Estimates for ideal, clean interfaces

TiB2 (10-12) covered by NbP (001) / ML-r2SCAN+rVV10 / W_sep: 3.9 J/m^2
ErSb (100) covered by Ni3P (100) / ML-r2SCAN+rVV10 / W_sep: 2.4 J/m^2
Co2AlSi2 (0001) covered by WC (10-10) / ML-r2SCAN+rVV10 / W_sep: 3.4 J/m^2
MgAg (111) covered by Ir3Si (101) / ML-r2SCAN+rVV10 / W_sep: 3 J/m^2
Rh (001)–Sr-terminated SrHfO3 (101) (orthorhombic perovskite structure) interface / ML-r2SCAN+rVV10 (remark: this method failed a lab check: a work of adhesion's change between two substrates) / W_sep: 1.3 J/m^2
YAg (110) covered by Sr (10-10) / ML-r2SCAN+rVV10 / W_sep: 1.2 J/m^2
LiO (0001) covered by Rh (100) / ML-r2SCAN+rVV10 (remark: this method failed a lab check: work of separation) / W_sep: 1.1 J/m^2
Li2Se (111) covered by TiAlN2 (001) [rock salt (100)] / ML-r2SCAN+rVV10 (remark: this method failed a lab check: work of separation) / W_sep: 0.7 J/m^2
cubic C (100) covered by PdGe (101) / ML-r2SCAN+rVV10 (remark: this method failed a lab check: work of separation) / W_sep: 3 J/m^2
Ba3MgNb2O9 (01-11) covered by ZrH2 (101) / ML-r2SCAN+rVV10 (remark: this method failed a lab check: work of separation) / W_sep: 1.6 J/m^2
FePt (101) covered by MgPd (110) / ML-r2SCAN+rVV10 / W_sep: 3.1 J/m^2
Pm-3m VRh3(110) on Cmcm La3TaO7(001) / ML-r2SCAN+rVV10 (remark: this method failed a lab check: work of separation) / W_sep: 2.6 J/m^2
RhSi (100) covered by RuAl (100) / ML-r2SCAN+rVV10 / W_sep: 4.7 J/m^2
MoP (10-11) covered by Nb2C (011) / ML-r2SCAN+rVV10 / W_sep: 3.4 J/m^2
Im-3m W(100) on F-43m GaAs(110) / ML-r2SCAN+rVV10 (remark: this method failed a lab check: work of separation) / W_sep: 3 J/m^2
MgBr2 (0001) covered by PdHg (101) / ML-r2SCAN+rVV10 (remark: this method failed a lab check: work of separation) / W_sep: 0.3 J/m^2
ZrMo2 (110) covered by ScB2 (10-11) / ML-r2SCAN+rVV10 / W_sep: 4 J/m^2
SiGe (110) covered by Cu3Al (001) / ML-r2SCAN+rVV10 (remark: this method failed a lab check: work of separation) / W_sep: 2.2 J/m^2
La(001) on TiO2(101) (anatase structure) / ML-r2SCAN+rVV10 (remark: this method failed a lab check: a work of adhesion's change between two substrates) / W_sep: 2.1 J/m^2
ZnAl2Te4 (100) covered by Ba2In2O5 (100) / ML-r2SCAN+rVV10 / W_sep: 1.8 J/m^2
LaSF (001) covered by Zr (0001) / ML-r2SCAN+rVV10 (remark: this method failed a lab check: work of separation) / W_sep: 2.2 J/m^2
YbSi2 (11-21) covered by SrPd5 (10-10) / ML-r2SCAN+rVV10 / W_sep: 4.3 J/m^2
ZnSnAs2 (110) covered by LaLuO3 (001) / ML-r2SCAN+rVV10 / W_sep: 1.2 J/m^2
LaMg3 (111) covered by Ti2AlC (0001) / ML-r2SCAN+rVV10 / W_sep: 2.5 J/m^2
CuTe (001) covered by TmTl (111) / ML-r2SCAN+rVV10 / W_sep: 1.5 J/m^2
MgCl2 (0001) covered by Cu2CdSiS4 (010) / ML-r2SCAN+rVV10 / W_sep: 0.2 J/m^2
B (01-12) covered by YZn (100) / ML-r2SCAN+rVV10 (remark: this method failed a lab check: work of separation) / W_sep: 4.2 J/m^2
YbPd (111) covered by WSi2 (101) / ML-r2SCAN+rVV10 / W_sep: 3.1 J/m^2
CuGaSe2 (101) covered by RuB2 (110) / ML-r2SCAN+rVV10 (remark: this method failed a lab check: work of separation) / W_sep: 1.6 J/m^2
AlInP2 (112) [zincblende (110)] covered by ScB2 (10-11) / ML-r2SCAN+rVV10 (remark: this method failed a lab check: work of separation) / W_sep: 1.8 J/m^2
ZnIn2Te4 (100) covered by CoSi (100) / ML-r2SCAN+rVV10 (remark: this method failed a lab check: work of separation) / W_sep: 1 J/m^2
RbF (100) covered by hexagonal BN (0001) / ML-r2SCAN+rVV10 / W_sep: 0.3 J/m^2